Sc<sub>6</sub>OsS<sub>12</sub> [R-3, rhombohedral]
functional: ML-r2SCAN+rVV10
incompressibility: 78 GPa

Hf<sub>3</sub>Si<sub>2</sub>/3C-SiC(110) stack
functional: ML-r2SCAN
interfacial energy σ: 2.1 J m⁻²